These calculated values have been blurred a little, so none is exact

Crystal, Symmetry, System, Theory, Remark, Result
monoclinic hafnium oxide, P2_1/c, Sr on the Hf site next to C on the O site, approximate HSE06, the host may rearrange around C_O–Sr_Hf(+1), association energy (positive if bound) for C_O³⁺ + Sr_Hf²⁻ -> (C_O-Sr_Hf)¹⁺ 1.71 eV
GaN (gallium nitride), -, Sc on the Ga site next to Cd on the Ga site, approximate HSE06, -, association energy (positive if bound) for Cd_Ga¹⁻ + Sc_Ga⁰ -> (Cd_Ga-Sc_Ga)¹⁻ -0.11 eV